ML-r²SCAN gives Li2YAl2Si2 [I4/mmm] a shear modulus of 46 GPa.
ML-r²SCAN predicts that Ti3Ni2Au3 [P-62m] has a formation energy of -0.4 eV per atom.
ML-r2SCAN+rVV10 with HSE06 band edges predicts that F_S in orthorhombic ordered MgTe0.75S0.25 [Pmn2_1, #31] (remark: further charges may be stable) has a transition level above valence band (0/-1) of 2.4 eV.
ML-r2SCAN+rVV10 gives amorphous La2O3-SiO2 (molar ratio 63.9:36.1) (remark: a learned potential made the glass) a Young's modulus of 79 GPa.
ML-r²SCAN predicts that cubic Rh2Ge2O7 [Fd-3m, #227] has an electronic permittivity of 6.6.
an ML model of a learned potential gives amorphous Si49Se29Sb11Te11 a density of 3.9 g/cm³.
an ML model of a dielectric-dependent hybrid + SOC gives a LaGaO3/NaSbO3 heterostructure on a (001) KTaO3 substrate (remark: this method failed a lab check) an electron barrier from the first layer into the second of -3.3 eV.
ML-r²SCAN predicts that tetragonal FePd5Si [P4/mmm, #123] has a formation energy of -0.4 eV per atom.
ML-r2SCAN, quasi-harmonic to first order predicts that orthorhombic Zr3W2S12 [Pbcn, #60] has a mean linear thermal expansion at 300 K by r2SCAN of 10 10⁻⁶/K.
ML-HSE06 gives monoclinic EuSnI4 [P2_1, #4] an estimated band gap of 2.5 eV.
ML-r2SCAN+rVV10 predicts that the (20-1) surface of KTaW2Au3 [P21/m] has a work function of 3.1 eV.
ML-r2SCAN+D4 predicts that rhombohedral Tl2TaNb2S6(10-17) surface [R32, #155] has a work function of 4.3 eV.
ML-r²SCAN gives tetragonal Sr4Cu3Ge [I4/mmm, #139] a bulk modulus of 34 GPa.
ML-r²SCAN gives crystalline TiScC2 on a HfSiO4 substrate (remark: a learned potential made the glass) a unrelaxed work of separation of 3.0 J/m².
ML-r2SCAN+rVV10 gives H12C15Se4O [P1] an electron effective mass of 4 electron masses.
ML-r2SCAN+rVV10 with HSE06 band edges gives R-3m Sb2Te3(0001) on C2/c BiVO4(010) a valence offset (film less substrate) of 2.7 eV.